Estimates for ideal, clean interfaces

Calculations on Ba$_{4}$Sb$_{2}$O(001) (I4/mmm) with a LiO(0001) (P6$_{3}$/mmc) overlayer with ML-r²SCAN+rVV10 yield a work of separation (WoS) of 1.46 J/m².
With ML-r²SCAN+rVV10, we obtain for P42/nmc HfO2(001) on I-42d AgInSe2(110) a work of separation (WoS) of 0.53 J/m².
Calculations on YAlO$_{3}$(001) (Pnma) with a TiSi$_{2}$(010) (Cmcm) overlayer with ML-r²SCAN+rVV10 (remark: this method failed a lab check: work of separation) yield a work of separation (WoS) of 1.72 J/m².
Calculations on Ba$_{2}$PCl(10$\bar{1}$4) (R$\bar{3}$m) with a BaS(100) (Fm$\bar{3}$m) overlayer with ML-r²SCAN+rVV10 yield a work of separation (WoS) of 0.91 J/m².
With ML-r²SCAN+rVV10, we obtain for NdPdBi(100) (F$\bar{4}$3m) with a Ti$_{5}$Si$_{4}$(101) (P4$_{1}$2$_{1}$2) overlayer (remark: this method failed a lab check: work of separation) a work of separation (WoS) of 2.28 J/m².
Calculations on PbTiO$_{3}$(100) (P4mm) with a Nb$_{6}$C$_{5}$(021) (C2/m) overlayer with ML-r²SCAN+rVV10 (remark: this method failed a lab check: work of separation) yield a work of separation (WoS) of 2.05 J/m².
With ML-r²SCAN+rVV10, we obtain for InTaO$_{4}$(010) (P2/c) with a MgO$_{2}$H$_{2}$(0001) (P$\bar{3}$m1) overlayer a work of separation (WoS) of 0.61 J/m².
With ML-r²SCAN+rVV10, we obtain for W(110) (Im$\bar{3}$m) with a Ti$_{3}$B$_{4}$(001) (Immm) overlayer a work of separation (WoS) of 4.12 J/m².
With ML-r²SCAN+rVV10, we obtain for PtGe(101) (Pnma) with a TaO$_{2}$(100) (P4$_{2}$/mnm) overlayer a work of separation (WoS) of 0.7 J/m².
Calculations on As$_{2}$Te$_{3}$(201) (C2/m) with a Sn(101) (I4$_{1}$/amd) overlayer with ML-r²SCAN+rVV10 (remark: this method failed a lab check: work of separation) yield a work of separation (WoS) of 0.42 J/m².
Calculations on BaO$_{2}$(110) (I4/mmm) with an Ir(100) (Fm$\bar{3}$m) overlayer with ML-r²SCAN+rVV10 (remark: this method failed a lab check: work of separation) yield a work of separation (WoS) of 1.19 J/m².
Calculations on RbSmSe$_{2}$(0001) (R$\bar{3}$m) with a Nb(110) (Im$\bar{3}$m) overlayer with ML-r²SCAN+rVV10 (remark: this method failed a lab check: work of separation) yield a work of separation (WoS) of 0.32 J/m².